# Approximate values from a learned model (not calculations)

V6CrCo (#200) was studied in ML-r²SCAN, where its predicted E_g equals 0.00 eV.

Y3Zr2Ni10Ge4 (P4/mmm) was studied in ML-r²SCAN, where its predicted E_g equals 0.00 eV.

Within ML-r²SCAN, Cu7Ag5 (#123) is found to have a predicted E_g of 0.00 eV.

Mg13Mn17O48 (P-1) was studied in ML-r2SCAN+U, where its predicted E_g equals 0.96 eV.

Within ML-r2SCAN+rVV10, Cd2AlAsS2 (#31) is found to have a predicted E_g of 1.47 eV.

Within ML-r²SCAN, Cd3BiGaAs2Se2S (#8) is found to have a predicted E_g of 0.40 eV.

CaAg2Sn2 (I4/mmm) was studied in ML-r²SCAN, where its predicted E_g equals 0.00 eV.

CaZr2Ag4Pb3O10 (#2) was studied in ML-r²SCAN, where its predicted E_g equals 1.95 eV.

SrNb3S6 (#189) was studied in ML-r²SCAN, where its predicted E_g equals 0.00 eV.

Within ML-r²SCAN, Ti8TaVW2N12 (#1) is found to have a predicted E_g of 0.00 eV.

PbBi4Sb4Se (#143) was studied in ML-r2SCAN+rVV10, where its predicted E_g equals 0.00 eV.

LiAlSiC2 (#14) was studied in ML-r²SCAN, where its predicted E_g equals 2.38 eV.